Machine-learning estimates, not calculations

{"formula": "β-Co (100)/YN (100) stack", "xc": "ML-predicted r2SCAN+rVV10", "remark": "this method failed a lab check: work of separation", "work of separation [J/m²]": 1.43}
{"formula": "Nb (110)/LiZnP (110) stack", "xc": "ML-predicted r2SCAN+rVV10", "remark": "this method failed a lab check: work of separation", "work of separation [J/m²]": 2.46}
{"formula": "Na3P (10-10)/Ca3VN3 (010) stack", "xc": "ML-predicted r2SCAN+rVV10", "work of separation [J/m²]": 0.83}
{"formula": "Al3Sc (111) on a rock salt-type HfN (110) substrate", "xc": "ML-predicted r2SCAN+rVV10", "remark": "this method has passed no lab check, and failed one on pairs that react", "work of separation [J/m²]": 3.11}
{"formula": "SrRuO3 (010)/NdS2 (010) stack", "xc": "ML-predicted r2SCAN+rVV10", "remark": "this method failed a lab check: work of separation", "work of separation [J/m²]": 2.17}
{"formula": "LaSe (100)/Ca4Bi2O (001) stack", "xc": "ML-predicted r2SCAN+rVV10", "remark": "this method failed a lab check: work of separation", "work of separation [J/m²]": 0.55}
{"formula": "CuAu (001)/Cu2SiS3 (010) stack", "xc": "ML-predicted r2SCAN+rVV10", "remark": "this method failed a lab check: work of separation", "work of separation [J/m²]": 1.85}
{"formula": "PdSi (101)/SrIn2P2 (0001) stack", "xc": "ML-predicted r2SCAN+rVV10", "remark": "this method failed a lab check: work of separation", "work of separation [J/m²]": 2}
{"formula": "NaInS2 (10-14)/RbN3 (112) stack", "xc": "ML-predicted r2SCAN+rVV10", "work of separation [J/m²]": 0.33}
{"formula": "rhombohedral LaAlO3 (0001)/MgO2H2 (0001) stack", "xc": "ML-predicted r2SCAN+rVV10", "work of separation [J/m²]": 0.91}
{"formula": "Pm-3m Pd3Sn(111) on I4/mmm TiAl3(112)", "xc": "ML-predicted r2SCAN+rVV10", "work of separation [J/m²]": 3.46}
{"formula": "Zr3Te (110)/NiGe (001) stack", "xc": "ML-predicted r2SCAN+rVV10", "work of separation [J/m²]": 4.16}
{"formula": "HfB2 (10-11)/YPt3 (100) stack", "xc": "ML-predicted r2SCAN+rVV10", "work of separation [J/m²]": 4.7}
{"formula": "InAs (110)/CsH (110) stack", "xc": "ML-predicted r2SCAN+rVV10", "work of separation [J/m²]": 1.05}
{"formula": "Mo2N (100)/SrUO4 (01-12) stack", "xc": "ML-predicted r2SCAN+rVV10", "remark": "this method failed a lab check: work of separation", "work of separation [J/m²]": 1.89}
{"formula": "Pt3Sn (111) on a B-terminated aluminium diboride-type HfB2 (0001) substrate", "xc": "ML-predicted r2SCAN+rVV10", "remark": "this method has passed no lab check, and failed one on pairs that react", "work of separation [J/m²]": 3.5}
{"formula": "Fd-3m SrPd2(110) on Fm-3m Ir(100)", "xc": "ML-predicted r2SCAN+rVV10", "work of separation [J/m²]": 3.76}
{"formula": "HoMg (100)/Dy (0001) stack", "xc": "ML-predicted r2SCAN+rVV10", "work of separation [J/m²]": 2.06}
{"formula": "Ac (111)/VN (100) stack", "xc": "ML-predicted r2SCAN+rVV10", "work of separation [J/m²]": 1.87}
{"formula": "MnIr (112)/TaC (100) stack", "xc": "ML-predicted r2SCAN+rVV10", "work of separation [J/m²]": 2.89}
{"formula": "NiSi2 (110)/BiFeO3 (11-20) stack", "xc": "ML-predicted r2SCAN+rVV10", "remark": "this method failed a lab check: work of separation", "work of separation [J/m²]": 2.11}
{"formula": "YAg (100)/YGe3 (021) stack", "xc": "ML-predicted r2SCAN+rVV10", "work of separation [J/m²]": 2.8}
{"formula": "Ti5Si4 (001)/HoRh (110) stack", "xc": "ML-predicted r2SCAN+rVV10", "work of separation [J/m²]": 3.02}
{"formula": "I4/mcm W5Si3(100) on P213 OsSi(100)", "xc": "ML-predicted r2SCAN+rVV10", "remark": "this method failed a lab check: work of separation", "work of separation [J/m²]": 4.08}
{"formula": "GdSb (100)/YN (100) stack", "xc": "ML-predicted r2SCAN+rVV10", "remark": "this method failed a lab check: work of separation", "work of separation [J/m²]": 1.09}
{"formula": "Pm-3m Mg3NF3(100) on P63mc InN(11-20)", "xc": "ML-predicted r2SCAN+rVV10", "work of separation [J/m²]": 1.51}
{"formula": "TiSi2 (010) [Cmcm]/TaSb2 (20-1) stack", "xc": "ML-predicted r2SCAN+rVV10", "work of separation [J/m²]": 2.05}
{"formula": "HfSi (001)/PtIn2 (111) stack", "xc": "ML-predicted r2SCAN+rVV10", "work of separation [J/m²]": 1.88}
{"formula": "TbHg (100)/NiAs (10-10) stack", "xc": "ML-predicted r2SCAN+rVV10", "work of separation [J/m²]": 3.16}
{"formula": "Ni2Si (100)/La2GeI2 (0001) stack", "xc": "ML-predicted r2SCAN+rVV10", "remark": "this method failed a lab check: work of separation", "work of separation [J/m²]": 0.66}
{"formula": "TaB2 (10-12)/HfSiO4 (100) stack", "xc": "ML-predicted r2SCAN+rVV10", "remark": "this method failed a lab check: work of separation", "work of separation [J/m²]": 1.2}
{"formula": "SrCl2 (111)/La2O2Se (0001) stack", "xc": "ML-predicted r2SCAN+rVV10", "work of separation [J/m²]": 0.28}